Surrogate-model predictions

We ran surrogate HSE06 hybrid DFT on vacancy-mediated F diffusion on the Te sublattice in zinc telluride (ZnTe) (F-43m) (zinc-blende, +1 charge state) and found that its migration barrier is 2.04 eV.

When Zrᵢ migration in zinc(II) sulfide (ZnS) (F-43m) (zinc-blende, +2 charge state) is calculated with ML-r2SCAN meta-GGA, the migration barrier is 1.3 eV.

When vacancy-mediated Sb diffusion on the Ga sublattice in gallium(III) phosphide (GaP) (F-43m) (zinc-blende, -1 charge state) is calculated with ML-HSE06 hybrid DFT, the migration barrier is 2.38 eV.

When vacancy-mediated Ba diffusion on the Si sublattice in carborundum (SiC) (P6₃mc) (4H, -4 charge state) is calculated with surrogate r2SCAN meta-GGA, the migration barrier is 3.91 eV.